# Neural-network predictions for possibly hypothetical materials

Ga$_{2}$MnSr$_{5}$ (I4/mcm)
functional: ML-r²SCAN
longitudinal elastic wave velocity (v$_{l}$): 3.36 km/s

Nb$_{6}$TcGe$_{5}$Rh (P-3m1)
functional: ML-r²SCAN
longitudinal elastic wave velocity (v$_{l}$): 5.90 km/s